Rb3P11 (Pbcn) / ML-r2SCAN / effective mass of holes 5.7 m_e
BiLiS$_2$ (Cm) / ML-r²SCAN+rVV10 / modulus of elasticity in shear 19.8 GPa
Mg$_2$CdSe$_3$ (Cc), diffusion of interstitial Cd, ion charge: 2, path: the easiest / ML-r²SCAN+rVV10 on a learned potential's paths / activation barrier for hopping 0.53 eV
Ca$_2$PtSn$_2$ (C2/m) / ML-r2SCAN / estimated electronic band gap 0.00 eV
Pnnm In$_4$Se$_3$(100) with a F$\bar{4}$3m CdS(110) overlayer / ML-r²SCAN+rVV10 with HSE06 band edges / valence-band offset (CdS minus In$_4$Se$_3$) -1.34 eV
ScTcGa$_4$ (Pmma) / ML-r2SCAN / ΔE$_f$ -0.42 eV/atom
amorphous Si85Cr15 oxynitride with 6% N / ML-HSE06 (remark: a learned potential made the glass) / estimated energy gap including band tails 4.35 eV
Be$_3$Ti$_4$N$_6$ (P$\bar{6}$m2) / ML-r²SCAN, quasi-harmonic to first order / r2SCAN-calculated average linear thermal expansivity at T = 300 K 7.2 10⁻⁶/K
Ba2Pa3Pd6Se10 (P-1) / ML-r²SCAN+rVV10 / ΔE$_f$ -1.27 eV/atom
Al3Tl16GaCuSb16Pd3 (Imm2) / ML-HSE06 / estimated electronic band gap 0.00 eV
silicon disulfide (P2$_1$/c), P substituting for Si / ML-r²SCAN with HSE06 band edges (remark: further charges may be stable) / (0/-) CTL above the VBM 2.58 eV
YbCuAl (P-62m), (10-11) surface / ML-PBEsol / surface energy γ 1.30 J/m2